Estimated by a model fitted to DFT

According to surrogate HSE06, a Sc atom occupying a Hf site paired with a Co interstitial in monoclinic HfO2 (remark: shallow levels aren't counted) has an energy of the -1/-2 transition above the valence band top of 5.3 eV. According to surrogate HSE06, a complex of fluorine on the oxygen site and an extra, interstitial oxygen atom in corundum (Al2O3) (remark: shallow levels aren't counted) has a transition level above valence band (-1/-3) of 8.06 eV. At the surrogate HSE06 level, C at an O site beside As on the Zr site in m-ZrO2 (remark: shallow levels aren't counted) shows a transition level above valence band (-3/-5) of 5.15 eV. At the ML-predicted HSE06 level, the Sn_Ga-Ta_Ga complex in wurtzite GaN (P63mc) (remark: shallow levels aren't counted) shows a transition level above valence band (+2/+1) of 2.46 eV. At the ML-estimated HSE06 level, a nearest-neighbor pair of Na in place of one Zr atom and C in place of one Hf atom in HfZrO4 (Pc) (an ordered alloy) (remark: shallow levels aren't counted) shows an energy of the -5/-7 transition above the valence band top of 5.45 eV. According to ML-predicted HSE06, Sb on Si's site next to Se on O's site in α-quartz SiO2 (remark: shallow levels aren't counted) has a thermodynamic charge transition level (+1/-1) from the valence band of 4.59 eV. According to ML-predicted HSE06, As on Si's site next to Br on N's site in β-Si3N4 (remark: shallow levels aren't counted) has a E(+1/-1) − E_VBM of 3.67 eV. At the ML-HSE06 level, Be on Ga's site next to P on O's site in β-Ga2O3 (remark: shallow levels aren't counted) shows an energy of the +2/0 transition above the valence band top of 2.5 eV. According to ML-HSE06, a nearest-neighbor pair of an O_i interstitial and Zr replacing a Ge atom in quartz-type GeO2 (remark: shallow levels aren't counted) has a +2/+1 thermodynamic level (from VBM) of 0.61 eV. According to ML-predicted HSE06, the Ag_C-V_Si pair in 4H-SiC (remark: shallow levels aren't counted) has a transition level above valence band (-1/-2) of 2.25 eV. According to surrogate HSE06, the La_Be-Nb_Be pair in wurtzite BeO (remark: shallow levels aren't counted) has a E(0/-1) − E_VBM of 7.93 eV. According to surrogate HSE06, C occupying one Si site directly beside Ag occupying one Si site in Si-I (remark: shallow levels aren't counted) has a +1/0 thermodynamic level (from VBM) of 0.11 eV. According to ML-HSE06, Mg on Mo's site next to Sn on Mo's site in 2H-MoS2 (P63/mmc) (remark: shallow levels aren't counted) has a transition level for 0/-1 relative to the VBM of 0.02 eV. According to surrogate HSE06, Si at an interstitial site with one As atom in place of a host Hf atom as its nearest neighbour in hafnon, HfSiO4 (remark: shallow levels aren't counted) has a transition level for -1/-3 relative to the VBM of 6.14 eV. According to ML-predicted HSE06, a complex of Zr in place of one Sc atom and interstitial Cr in bixbyite Sc2O3 (remark: shallow levels aren't counted) has a transition level above valence band (+3/+2) of 2.67 eV. According to surrogate HSE06, the Fe-on-Al substitution paired with the K interstitial at nearest-neighbour distance in wurtzite AlN (remark: shallow levels aren't counted) has a ε(+1/0) above the valence band maximum of 2.57 eV.